Estimates, from a fitted model

# ML-estimated atomic volume [Å³ per atom]; ML-estimated energy of formation [eV/atom]; ML-estimated incompressibility [GPa]
Pna21 Ga2Te2H6SO13, 10.93 -1.4 40
Dy2Mo3H2Ge2O17, 12.44 -2.3 90
LaCuAs7ClO7, 18.30 -1.3 44
Tl2CdSnSe4, 27.9 -0.49 25
SeF4 (selenium tetrafluoride), 15.68 -1.7 11
Sr2Ga12Sn3S23, 23.2 -1.0 38
NaGdP4O12, 12.72 -2.8 67
GaSbO2, 14.84 -1.6 120